Estimates from a network trained on simulations:

formula & symmetry & system & method & remark & result \\
\hline
In3AsSe6 & P-1 & Y on In's site, in the growth that favours it most & ML-r²SCAN+rVV10 with HSE06 band edges & further charges may be stable & formation energy with Fermi level at valence band top (charge -1) 2.10 eV \\
Ir₄ErZn₂Si₃ & P-4m2, tetragonal & - & ML-r2SCAN & - & states at Fermi level with spin-orbit coupling 0.358 per eV per atom \\
Ga₂Pd₂CeBa & P3m1, trigonal & - & ML-r2SCAN & - & mean interband ε2 from 800 to 2500 nm 35.7 \\
AlGaGeO₄ & P31c, trigonal & - & ML-r²SCAN shifted to the HSE06 gap & - & Abbe number 30.5 \\